These calculated values have been blurred a little, so none is exact.

Using approximate r2SCAN+rVV10, we find that the unrelaxed work of separation W_sep for 1L WSe2 contacted by RhTe2 is about 0.60 J/m2.
Next is a WIr contact on AlGaAs2 (110) (remark: this method failed its lab check), where approximate r2SCAN with HSE06 band edges puts the Schottky barrier Φn at 0.77 eV.
For the association energy (positive = bound) for (Ge(Zr)–F(i))^{0} from Ge(Zr)^{0} + F(i)^{0} for the fluorine–germanium complex (F(i)–Ge(Zr)) in monoclinic zirconium oxide (remark: Ge_Zr–F_i can rearrange into a lower defect; the host may rearrange around F_i(0); F_i can rearrange into a lower defect), the approximate PBE0 value is 0.16 eV.
For reference, the approximate HSE06 hybrid DFT association energy (positive = bound) for neutral defects for the silicon–silicon complex (Si(B)–Si(B)) in boron nitride (F-43m) is about 2.2 eV.
Note that the approximate r2SCAN+rVV10 with HSE06 band edges Schottky barrier Φn for Al3Sc (111) on a zinc blende-type SiC (110) substrate is about 0.36 eV.
